A fitted model's guesses for known or invented materials (not calculations)

We ran ML-r²SCAN on orthorhombic SrBeBiH (Ibam) and found that its predicted band gap is 0.93 eV.
We ran ML-r²SCAN on Cu and Ge on each other's sites in tetragonal PrCu2Ge2 (I4/mmm) (charge: 0) and found that its energy to exchange two nearby atoms is 1.49 eV.
We ran ML-r2SCAN with HSE06 band edges on the interface between YGa6 and 4H-SiC(0001) (remark: this method failed a lab check) and found that its electron barrier is 1.16 eV.
When the interface between PdPb2 and diamond(110) is calculated with ML-r²SCAN, the interface energy is 4.54 J/m².
We ran ML-r²SCAN on Ti3MoV4 (Pca21) and found that its bulk modulus is 132 GPa.
We ran ML-r2SCAN0 on orthorhombic CsZnAlF6 (Pnma) and found that its energy of formation is -3.43 eV per atom.
We ran ML-r2SCAN+rVV10 with HSE06 band edges on Hf(0001) bonded to fluorite-structured PbF2(111) and found that its electron barrier is 2.04 eV.
When the (010) surface of orthorhombic SrPdTl2 (Cmcm) is calculated with ML-r²SCAN, the work function is 2.78 eV.